Machine-learning estimates, not calculations

{"compound": "wurtzite AlN", "space_group": "P63mc", "system": "Ag_Al-Ge_Al complex", "method": "ML-predicted HSE06", "energy gain upon Ag_Al(0) + Ge_Al(+1) → Ag_Al–Ge_Al(+1) [eV]": 0.2}
{"compound": "Sc2O3", "space_group": "Ia-3", "system": "migration of interstitial W, bixbyite, charge +2", "method": "surrogate HSE06", "migration barrier [eV]": 2.42}
{"compound": "o-HfO2", "space_group": "Pca21", "system": "N interstitial next to In occupying one Hf site", "method": "surrogate HSE06", "remark": "shallow levels aren't counted", "ε(+2/+1) referenced to the valence band edge [eV]": 1.48}
{"compound": "Ge", "space_group": "Fd-3m", "system": "interstitial O, q = -2, diamond-cubic", "method": "ML-r2SCAN", "migration energy [eV]": 1.27}